Estimates, from a fitted model

For each compound: ML-estimated Debye temperature [K]; ML-estimated hardness [gigapascals]
rhodium iridium germanide Rh0.9936Ir0.0864Ge = 326, 5.8
Ba0.47Sr0.53Pb3 = 129, 0.9
hexagonal Fe2Ge = 345, 4.5
intermetallic Ta2V3.49Ni0.51 = 322, 7.0
SmCu2Bi2Se2O4 = 232, 2.7
NbAu2Mg = 189, 2.8
magnesium palladium boride MgPd5B = 305, 5.2
TbP3 = 343, 6.3
ErNCu4 = 314, 5.3
Sr0.9Rb0.1SbO3 = 426, 8
MoSb1.68Ga0.32 = 308, 5.0
platinum fluoride Pt2F5 = 217, 3.4
Ba0.75Pb0.25I2 = 117, 0.57
O7H6CuAs4 (C2/c) = 287, 2.6
KSi12Pt4 = 334, 9
Sr2CuSe0.2W0.8O6 = 365, 7.2